Values estimated by a neural network for possibly hypothetical materials.

ML-DFT (r2SCAN) run on PrNiIn (P-62m, no. 189) finished: ħω_p = 3.23 eV
ML-r2SCAN with HSE06 band edges run on RhGa–H-terminated diamond(001) interface (remark: this method failed a lab check) finished: electron Schottky barrier = 4.91 eV
ML-r2SCAN+U and HSE06 run on Y2Ni2O5 (P2/m, no. 10) finished: total (electronic + ionic) dielectric constant = 13.8
ML-hybrid DFT (HSE06) run on silver indium oxide (P2_1/c, no. 14), hydrogen at an interstitial site (H(i)) (remark: further charges may be stable) finished: ε(0/1+) − Ev = 1.39 eV
an ML model of a dielectric-dependent hybrid + SOC run on BaHf0.5Ti0.5O3/LaScO3 on PrInO3(001) (remark: this method failed a lab check) finished: VBM of BaHf0.5Ti0.5O3 relative to LaScO3 = -0.01 eV
ML-hybrid DFT (HSE06) run on Sr2PO3N (Pnma, no. 62), vacancy on the oxygen sublattice (VO) (remark: further charges may be stable) finished: ε(0/1+) − Ev = 1.70 eV
ML-r2SCAN+rVV10 run on Cs2Sn2RhSeS3 (P213) finished: electron effective mass = 7.3 m_e
ML-DFT (r2SCAN) run on niobium oxide phosphate (C2/m, no. 12) (remark: without LO-TO splitting) finished: highest-frequency Γ mode without LO–TO splitting = 1174 cm^-1
ML-r2SCAN+rVV10 run on C7H8BiI3Te (P21/c) finished: mh = 1.63 m_e
ML-r2SCAN with hybrid band edges run on amorphous Nd0.6Y0.4O1.5 on monolayer WSe2 (remark: a learned potential made the glass; this method failed a lab check; 4f levels left out) finished: CBO (barrier for electrons) = 2.82 eV
ML-r2SCAN+rVV10 run on AgMg(110)/LiTaO3(10−10) (lithium niobate structure) (remark: this method failed a lab check) finished: interfacial cleavage energy = 1.04 J/m2
ML-DFT (r2SCAN) run on amorphous Si68Ta29Al3 oxynitride with 31% N (remark: a learned potential made the glass) finished: energy of formation per atom = -2.24 eV per atom
ML-DFT (r2SCAN) run on BaAl4As2O12 (P-1) finished: ΔHf = -2.64 eV per atom
ML-DFT (r2SCAN) run on NaCa3SbO6 (R-3c, no. 167) (remark: without LO-TO splitting) finished: highest-frequency Γ mode without LO–TO splitting = 680 cm^-1
ML-DFT (r2SCAN) run on Cs2GeH6 (Fm-3m, no. 225) finished: bulk modulus K = 13.0 GPa
ML-DFT (r2SCAN) run on amorphous Si54Mg46 oxynitride with 32% N (remark: a learned potential made the glass) finished: energy of formation per atom = -2.29 eV per atom
ML-r2SCAN+rVV10 with HSE06 band edges run on Fm-3m NbN(100) on P42/mnm MgSb2O6(001) (remark: this method failed a lab check) finished: electron Schottky barrier = 0.19 eV
ML-r2SCAN+rVV10 run on a-(MgO)0.895(Al2O3)0.083(Ta2O5)0.022 (remark: a learned potential made the glass) finished: ΔE_form = -2.95 eV per atom
ML-optB86b-vdW run on SbI3Br2Cl6 (P-1) finished: estimated band-gap energy = 0.90 eV
ML-r2SCAN+rVV10 with HSE06 band edges run on Im-3m K(100) on F-43m AlAs(110) (remark: this method failed a lab check) finished: electron Schottky barrier = 0.57 eV
an ML model of a dielectric-dependent hybrid + SOC run on LaInO3/Pb0.5Sr0.5HfO3 heterojunction on a (001) La0.5Bi0.5In0.5Y0.5O3 substrate (remark: this method failed a lab check) finished: VBM of LaInO3 relative to Sr0.5Pb0.5HfO3 = -0.53 eV
ML-HSE06 + SOC run on Al0.1875Ga0.8125N/In0.375Al0.625N on AlN(0001) (remark: this method failed a lab check) finished: CBM of In0.375Al0.625N relative to Al0.1875Ga0.8125N = -0.73 eV
ML-r2SCAN with HSE06's shift run on a-(ZrO2)0.63(TiO2)0.27(SrO)0.1 (remark: a learned potential made the glass; this method failed a lab check) finished: estimated optical gap E_opt from Tauc extrapolation = 4.46 eV
ML-r2SCAN with HSE06 band edges run on ZrNi–Si(111) interface, with As segregation (remark: this method failed a lab check) finished: electron Schottky barrier = 0.35 eV